Rough figures, taken from calculations and perturbed at random

Task: estimate the approximate HSE06 result for a N substitutional on O next to a La substitutional on Hf in hafnium silicate in I41/amd, #141 (remark: La_Hf–N_O(+1) has rearranged away from the named sites; the host may rearrange around La_Hf–N_O(+1)).
Answer: binding energy ((La_Hf-N_O)^• formed from La_Hf′ + N_O^••, positive means attraction) 0.72 eV